Estimated by a model fitted to DFT

With estimated r2SCAN+rVV10, we obtain for erbium oxyselenide (0001) with a Cu$_3$Al(100) overlayer (remark: this method failed a lab check: work of separation) an ideal work of separation (W$_{sep}$) of 1.1 J m⁻².
Calculations on an aluminum(111)/yttrium orthovanadate (110) (zircon type) stack with estimated r2SCAN+rVV10 (remark: this method failed a lab check: a work of adhesion's change between two substrates) yield a separation work of 0.8 J m⁻².